# ML estimates for materials that may not exist

ML-RPBE gives HfZrC₂(110) surface (P4/mmm, tetragonal) an Ead of Cl using RPBE of -0.85 eV.

an ML model of the study of adsorption in HSE06+D4 (starting from r2SCAN's structures) gives Ca₃Li(111) surface (Pm3̄m, cubic) a COOH adsorption energy (HSE06+D4) of -2.57 eV.

an ML model of the study of adsorption in HSE06 (starting from r2SCAN's structures) predicts that HoRu₂Ge₂(111) surface (I4/mmm, tetragonal) has an E_ads(H) from HSE06 of -0.70 eV.

an ML model of the study of adsorption in HSE06 (starting from r2SCAN's structures) gives Ba₂ZnIn₃(101̄4) surface (P6₃/mmc, hexagonal) a CO adsorption energy (HSE06) of -0.65 eV.

ML-RPBE predicts that TaPd₇Pt₄(001) surface (P1̄, triclinic) has an Ead of H using RPBE of -0.34 eV.

an ML model of the study of adsorption in HSE06+D4 (starting from r2SCAN's structures) predicts that the (201) surface of NiPtMo (Pnma) has a CO adsorption energy (HSE06+D4) of -2.13 eV.

an ML model of the study of adsorption in HSE06+D4 (starting from r2SCAN's structures) gives Y₂Te₄O₁₅(100) surface (P2₁/c, monoclinic) an adsorption energy of hydrogen from HSE06 with the D4 dispersion correction of -1.70 eV.

an ML model of the study of adsorption in HSE06+D4 (starting from r2SCAN's structures) predicts that Pt₂BiSn(101̄2) surface (P6̄m2, hexagonal) has a CO adsorption energy (HSE06+D4) of -1.19 eV.

ML-RPBE gives silver aluminium selenide(110) surface (I4̄2d, tetragonal) an Ead of H using RPBE of 0.83 eV.

an ML model of the study of adsorption in HSE06 (starting from r2SCAN's structures) gives the (13-1) surface of BaAg2Al3 (C2/m) an E_ads(H) from HSE06 of -0.42 eV.

ML-RPBE gives the (010) surface of TmMnC2 (Amm2) an Ead of N using RPBE of -0.78 eV.

ML-DFT (r2SCAN) gives Ni₃Sb₉H₃Rh₇(101̄) surface (C2/m, monoclinic) a H₂O adsorption energy using the regularized-restored SCAN (r²SCAN) functional of -0.48 eV.

an ML model of the study of adsorption in HSE06+D4 (starting from r2SCAN's structures) predicts that the (11-21) surface of Co6Si2Zn (P-62m) has an adsorption energy of chlorine from HSE06 with the D4 dispersion correction of -1.63 eV.

ML-DFT (r2SCAN) gives Sr₃Mn₃Sn₂(0001) surface (R3m, rhombohedral) a r²SCAN adsorption energy of H of -0.59 eV.

an ML model of the study of adsorption in HSE06+D4 (starting from r2SCAN+rVV10's structures) predicts that the (2-1-12) surface of BaSrWO6 (P312) has a CO adsorption energy (HSE06+D4) of -0.76 eV.

ML-DFT (r2SCAN) predicts that La₂Rh₁₂P₇(101̄0) surface (P6̄, hexagonal) has a r²SCAN adsorption energy of S of -2.19 eV.